Estimates, from a fitted model

For each compound: ML-estimated thermal expansion coefficient [×10⁻⁶ K⁻¹]; ML-estimated Debye temperature [kelvin]; ML-estimated volume per atom [Å³]; ML-estimated thermal conductivity [W/(cm K)]
Hf3 O8 Pb1: 5.6 384 12.1 0.0426
Pd6Sb: 13.5 238 15.5 0.225
ZrCd2P4S2O20: 7.5 418 13.4 0.0233
Pb0.93Cd0.07Te: 20.5 167 33 0.0146
Li2Ni2TeO6: 16.0 521 9.9 0.0351
La1.94Bi0.06BaO4.15: 12.4 323 17.8 0.0146
Hf5 Si3: 8.8 354 18.2 0.180
Y2SnH10: 16.8 398 10.1 0.0276